Machine-learning estimates for possibly hypothetical materials (not simulated directly):

* (101) BeCd3In8Sn4As16 surface in I-42d: ML-r2SCAN+rVV10 ionization potential 5.05 eV
* Tl3Au/a-Al2O3: ML-r2SCAN meta-GGA (remark: a learned potential made the glass) unrelaxed W_sep 0.32 J/m2